# Output of a DFT surrogate for known or invented materials (not simulated directly)

Calculations on tetragonal Mo$_5$Si$_3$(100) on top of cubic KBr(100) with ML-r2SCAN+rVV10 (remark: this method failed a lab check) yield an interface separation energy of 0.7 J m⁻².
With ML-r2SCAN+rVV10, we obtain for cubic BaSe(100) on top of hexagonal MoSe$_2$(0001), fit 2 (remark: this method failed a lab check) an interface separation energy of 0.3 J m⁻².
With ML-r2SCAN+rVV10, we obtain for B1 NaH(100) on top of trigonal Sm$_2$O$_2$S(01$\bar{1}$1) (remark: this method failed a lab check) an interface separation energy of 0.6 J m⁻².
With ML-r2SCAN+rVV10, we obtain for Im-3m Li(110) on P213 RuGe(110) (remark: this method failed a lab check) an interface separation energy of 2.4 J m⁻².
Calculations on Pm-3m YPt3(100) on I41md NbP(001) with ML-r2SCAN+rVV10 (remark: this method failed a lab check) yield an interface separation energy of 5.0 J m⁻².
Calculations on rhombohedral Bi$_4$Se$_3$(0001) on top of tetragonal MgF$_2$(110), fit 3 with ML-r2SCAN+rVV10 (remark: this method failed a lab check) yield an interface separation energy of 0.2 J m⁻².
Calculations on orthorhombic Zn$_2$SnO$_4$(010) [spinel (110)] on top of trigonal BaMg$_2$Bi$_2$(0001) with ML-r2SCAN+rVV10 (remark: this method failed a lab check) yield an interface separation energy of 2.1 J m⁻².
Calculations on monoclinic NbSb$_2$(10$\bar{1}$) on top of cubic NaCl(100) with ML-r2SCAN+rVV10 (remark: this method failed a lab check) yield an interface separation energy of 0.2 J m⁻².
Calculations on tetragonal GeO$_2$(110) on top of cubic HfN(100) with ML-r2SCAN+rVV10 (remark: this method failed a lab check) yield an interface separation energy of 2.6 J m⁻².
With ML-r2SCAN+rVV10, we obtain for P42/mnm TiO2(100) on P63mc MgTe(10-10) (remark: this method failed a lab check) an interface separation energy of 0.7 J m⁻².
With ML-r2SCAN+rVV10, we obtain for Pa-3 PdAs2(100) on P21/m PbTi3O7(001) (remark: this method failed a lab check) an interface separation energy of 0.6 J m⁻².
Calculations on tetragonal CuAl$_2$(211) on top of tetragonal HgCdTe$_2$(100) [zincblende (110)] with ML-r2SCAN+rVV10 (remark: this method failed a lab check) yield an interface separation energy of 1.0 J m⁻².
Calculations on body-centered cubic Li(100) on top of tetragonal Sr$_2$TiO$_4$(001) with ML-r2SCAN+rVV10 (remark: this method failed a lab check) yield an interface separation energy of 1.1 J m⁻².
Calculations on tetragonal CuAlS$_2$(110) on top of NaCl-type NaI(100) with ML-r2SCAN+rVV10 (remark: this method failed a lab check) yield an interface separation energy of 0.3 J m⁻².
With ML-r2SCAN+rVV10, we obtain for hexagonal MgB$_2$(10$\bar{1}$1) on top of hexagonal NbN(10$\bar{1}$1) (remark: this method failed a lab check) an interface separation energy of 3.5 J m⁻².
Calculations on orthorhombic Ca$_3$GeO(110) on top of cubic RuS$_2$(100) with ML-r2SCAN+rVV10 (remark: this method failed a lab check) yield an interface separation energy of 1.7 J m⁻².
Calculations on hexagonal Mg(0001) on top of tetragonal ZnGa$_2$Se$_4$(100) with ML-r2SCAN+rVV10 (remark: this method failed a lab check) yield an interface separation energy of 0.9 J m⁻².
Calculations on cubic LuMg(111) on top of cubic RbCl(100) with ML-r2SCAN+rVV10 (remark: this method failed a lab check) yield an interface separation energy of 0.5 J m⁻².
Calculations on tetragonal ZnSnP$_2$(110) on top of tetragonal XeIF$_7$(112) with ML-r2SCAN+rVV10 (remark: this method failed a lab check) yield an interface separation energy of 1.4 J m⁻².
Calculations on hexagonal SrPd$_5$(10$\bar{1}$0) on top of rhombohedral SrCN$_2$(11$\bar{2}$0) with ML-r2SCAN+rVV10 (remark: this method failed a lab check) yield an interface separation energy of 1.3 J m⁻².
With ML-r2SCAN+rVV10, we obtain for I4/mcm W5Si3(100) on P63/mmc Ho(10-11) (remark: this method failed a lab check) an interface separation energy of 3.2 J m⁻².
With ML-r2SCAN+rVV10, we obtain for hexagonal TaSi$_2$(10$\bar{1}$0) on top of face-centered cubic Au(111), fit 4 (remark: this method failed a lab check) an interface separation energy of 2.8 J m⁻².
With ML-r2SCAN+rVV10, we obtain for P-3m1 CaMg2N2(0001) on Pm-3m Ca3PN(110) (remark: this method failed a lab check) an interface separation energy of 1.0 J m⁻².
With ML-r2SCAN+rVV10, we obtain for body-centered cubic V(100) on top of rhombohedral Bi$_2$Te$_3$(0001) (remark: this method failed a lab check) an interface separation energy of 2.4 J m⁻².